Estimates from a network trained on simulations for known or invented materials (not simulated directly):

Formula & Method & Remark & Mass density (ρ) [g/cm³] \\
\hline
amorphous Si19Te35S25Se21 & ML-r²SCAN+rVV10 & a learned potential made the glass & 3.86 \\